{"formula": "Sc3In6O7", "sg": "No. 139", "xc": "ML-hybrid DFT (HSE06)", "estimated energy gap [eV]": 0.0}
{"formula": "Cr2SnTiO6", "sg": "No. 14", "xc": "ML-hybrid DFT (HSE06)", "estimated energy gap [eV]": 2.4}
{"formula": "BaScSn2Au3Se5S2", "sg": "No. 1", "xc": "ML-HSE06+D3", "estimated energy gap [eV]": 1.3}
{"formula": "Na3Ta3MoO12", "sg": "No. 148", "xc": "ML-hybrid DFT (HSE06)", "estimated energy gap [eV]": 4.0}